Estimated by a model fitted to DFT

Task: estimate the ML-estimated r²SCAN+rVV10 result for perovskite YScO3(001) on a tetragonal CuInS2(110) substrate.
Answer: work of separation 1.17 J/m²

Q: What does ML-estimated r²SCAN+rVV10 give for hexagonal Si3N4(0001) on a hexagonal MgTe(10-10) substrate?
A: The work of separation is 1.62 J/m².